Surrogate-model predictions

ML-predicted r²SCAN+rVV10 gives a Sm2O2S (01-11) (P-3m1)/CsAgO (110) (I4/m) stack an interfacial work of separation of 0.61 J/m².
ML-predicted r²SCAN+rVV10 predicts that an Y3Ge4 (001) (Cmcm)/HfTe2 (0001) (P-3m1) stack has an interfacial work of separation of 0.91 J/m².
ML-predicted r²SCAN+rVV10 gives a KErS2 (0001) (R-3m)/La2O3 (0001) (P-3m1) stack an interfacial work of separation of 0.29 J/m².
ML-predicted r²SCAN+rVV10 gives a Ni3Si (100) (Pm-3m)/AgCuS (010) (Cmcm) stack (remark: this method failed a lab check: work of separation) an interfacial work of separation of 3.13 J/m².
ML-predicted r²SCAN+rVV10 gives a TaNi2 (001) (I4/mmm)/TaTe4 (110) (P4/mcc) stack an interfacial work of separation of 2.06 J/m².
ML-predicted r²SCAN+rVV10 predicts that Fm-3m K2O(111) on R-3m Al4C3(0001) has an interfacial work of separation of 0.33 J/m².
ML-predicted r²SCAN+rVV10 predicts that ZrC (001) with an Ir (111) overlayer (remark: this method has passed no lab check, and failed one on pairs that react) has an interfacial work of separation of 3.46 J/m².
ML-predicted r²SCAN+rVV10 predicts that Pmc21 AlGaN2(010) [wurtzite (10-10)] on F-43m SiC(111)B has an interfacial work of separation of 3.03 J/m².
ML-predicted r²SCAN+rVV10 gives a Sr2ZnN2 (001) (I4/mmm)/MgIn2S4 (100) (Fd-3m) stack an interfacial work of separation of 0.55 J/m².
ML-predicted r²SCAN+rVV10 predicts that a ThO2 (111) (Fm-3m)/MgBr2 (0001) (P-3m1) stack has an interfacial work of separation of 0.33 J/m².
ML-predicted r²SCAN+rVV10 gives Fm-3m Al(100) on P-3m1 HfTe2(0001) an interfacial work of separation of 0.41 J/m².
ML-predicted r²SCAN+rVV10 gives a FeNi (101) (P4/mmm)/VP (10-10) (P63/mmc) stack an interfacial work of separation of 3.52 J/m².
ML-predicted r²SCAN+rVV10 predicts that a CoGa3 (111) (P42/mnm)/Ta2Ni (110) (I4/mcm) stack has an interfacial work of separation of 4.16 J/m².
ML-predicted r²SCAN+rVV10 predicts that an Os (10-10) (P63/mmc)/Fe (110) (Im-3m) stack has an interfacial work of separation of 5.16 J/m².
ML-predicted r²SCAN+rVV10 predicts that a Ta5B6 (111) (Cmmm)/ScB2 (10-11) (P6/mmm) stack has an interfacial work of separation of 3.94 J/m².
ML-predicted r²SCAN+rVV10 gives a CoSi2 (111) (Fm-3m)/MoS2 (0001) (P63/mmc) stack (remark: this method failed a lab check: work of separation) an interfacial work of separation of 0.37 J/m².